{"formula": "ScHfZn4", "sg": "Pmmm", "case": "(013) surface", "xc": "ML-DFT-r2SCAN", "WF [eV]": 3.95}
{"formula": "Mg2Cd5Hg3O10", "sg": "Cm", "case": "Rh interstitial defect (Rh_i)", "xc": "an ML model of the study of a defect (r²SCAN, against HSE06's band edges)", "remark": "further charges may be stable", "E_f(defect) at E_F = (E_V + E_C)/2 for the most favorable chemical potentials [eV]": 1.99}
{"formula": "HgO", "sg": "P3121", "case": "(11-22) surface", "xc": "ML-r²SCAN+rVV10", "γ_surf [J/m²]": 0.62}
{"formula": "ZrO2/Ga2AsP", "xc": "ML-r²SCAN with hybrid band edges", "remark": "a learned potential made the glass; this method failed a lab check", "electron tunneling barrier [eV]": 1.06}
{"formula": "Bi3GaS6", "sg": "Cmc2_1", "xc": "ML-r²SCAN and r²SCAN+rVV10", "ε_s": 62.0}
{"formula": "Ba3HfTa4O15", "sg": "P4bm", "xc": "ML-DFT-r2SCAN", "estimated bandgap energy [eV]": 3.03}
{"formula": "Nb3Se4", "sg": "I-43d", "case": "(211) facet", "xc": "an ML model of the study of adsorption in HSE06+D4 (starting from r²SCAN's structures)", "CO adsorption energy (HSE06+D4) [eV]": -2.16}
{"formula": "CaF2(111) (fluorite type) covered by RuAl(110)", "xc": "ML-r²SCAN+rVV10 with HSE06 band edges", "barrier height Φ_Bn [eV]": 3.60}
{"formula": "C17H15NO2S", "sg": "P-1", "case": "S migration by the vacancy mechanism, charge: 2, path: the easiest", "xc": "ML-r²SCAN on a learned potential's paths", "diffusion barrier [eV]": 1.09}
{"formula": "monolayer ZrS3 on Pd(111)", "xc": "ML-r²SCAN+rVV10 with HSE06 band edges", "remark": "this method failed a lab check", "barrier height Φ_Bn [eV]": 0.43}
{"formula": "Ge2ScTe3", "sg": "P3m1", "xc": "ML-r²SCAN+rVV10", "bulk modulus B_0 [GPa]": 39.1}
{"formula": "LiRhO2", "sg": "Fd-3m", "xc": "ML-DFT-r2SCAN", "estimated bandgap energy [eV]": 1.86}